Learned estimates of DFT results for real and hypothetical materials

With ML-r2SCAN+rVV10 with HSE06 band edges, we obtain for Fm-3m GeTe(111) on Fm-3m SrF2(111) a VBO (GeTe relative to SrF₂) of 5.30 eV.